These calculated values have been blurred a little, so none is exact

According to approximate HSE06, C substituting for O next to Ta replacing a Hf atom in monoclinic HfO2 [P21/c] (remark: the host may rearrange around C_O–Ta_Hf(+5); C_O–Ta_Hf(+5) may not be converged) has an association energy for C_O(+4) + Ta_Hf(+1) → C_O–Ta_Hf(+5) of -0.89 eV.